the potassium chromium oxide K2CrO4 [P63cm, no. 185] was studied in ML-r2SCAN+U, where its shear elastic modulus equals 14.6 GPa.

Within ML-hybrid DFT (HSE06), the Mg-Pt-Sn compound Mg4Pt15Sn [P4/mmm, no. 123] is found to have an estimated band gap E_g of 0.00 eV.

the copper gold tantalum selenide CuAuTa2Se5 [P2/m, no. 10] was studied in ML-r2SCAN+rVV10, where its compression modulus equals 58 GPa.

Within ML-r2SCAN+rVV10, the scandium tin selenide Sc2SnSe4 [C2/m, no. 12] (remark: without LO-TO splitting) is found to have a highest phonon wavenumber at q = 0 (without LO–TO splitting) of 269 cm^-1.

Within ML-hybrid DFT (HSE06), a (1 1 0)-oriented surface of gadolinium scandium aluminum oxide Gd3Sc2Al3O12 [Ia-3d, no. 230] (from the bulk band edges) is found to have an IP of 7.19 eV.

Within ML-r2SCAN+rVV10, monolayer GeSe/VN(100) is found to have an unrelaxed separation energy per unit area of 0.79 J m⁻².

the strontium magnesium oxide SrMgO2 [I-4, no. 82] was studied in ML-HSE06 with spin-orbit coupling where it matters, over all directions, where its electron band mass equals 0.42 m0.

LaSn3 in contact with InGaP2(110) was studied in ML-r2SCAN with HSE06 band edges (remark: this method failed a lab check), where its electron barrier height equals 0.87 eV.